# Machine-learning estimates for possibly hypothetical materials

Task: estimate the ML-r²SCAN+rVV10 result for the Hf(0001)/rock salt-structured ZrC(001) interface (remark: this method failed a lab check).
Answer: W_adh (upper limit 2 × metal surface energy) 3.19 J/m²

Q: What does ML-r²SCAN+rVV10 give for the La(001)/Al₂O₃(0001) (corundum type) interface (remark: this method failed a lab check)?
A: The W_adh (upper limit 2 × metal surface energy) is 1.55 J/m².